Learned estimates of DFT results for real and hypothetical materials (not first-principles results)

Compound  Symmetry  System  Theory  Remark  Result
SrCa6O(AsO4)4  R-3m  (11-20) surface  ML-DFT-r2SCAN  -  E_surf 0.83 J/m²
Ta2Re2Ge (061)  Cmcm, No. 63  -  ML-DFT-r2SCAN  -  work function φ 4.53 eV
C13H12O6  P2_1, No. 4  Sn-for-H substitution (Sn_H)  ML-DFT-HSE06  further charges may be stable  (0/+) level relative to the valence band maximum 1.76 eV
La2NiRhO6  P2_1/c, No. 14  -  ML-DFT-r2SCAN  without LO-TO splitting  top zone-centre optical mode 625 cm⁻¹